Surrogate-model predictions

## baddeleyite-type hafnium oxide, tin–lutetium complex (Sn_Hf–Lu_Hf)
estimated HSE results
remark: shallow levels aren't counted
donor level (+/0) above E_v: 0.24 eV

## 4H-silicon carbide [P63mc, hexagonal], chlorine–chlorine complex (Cl_i–Cl_i)
ML-HSE results
remark: shallow levels aren't counted
transition level (2+/0) above E_v: 1.85 eV

## carbon [Fd-3m, cubic], chlorine–palladium complex (Cl_i–Pd_C)
estimated HSE results
remark: shallow levels aren't counted
donor level (+/0) above E_v: 1.85 eV

## ceria (CeO2) [Fm-3m, cubic], fluorine–zinc complex (F_i–Zn_Ce)
ML-predicted HSE results
remark: shallow levels aren't counted
acceptor level (0/−) above E_v: 0.95 eV